Estimated by a model fitted to DFT

ML-HSE06 predicts that substitutional Mo on the Hf sublattice paired with a Cu atom at an interstitial site in monoclinic HfO2 (remark: shallow levels aren't counted) has a (+1/0) level measured from the valence band maximum of 4.13 eV.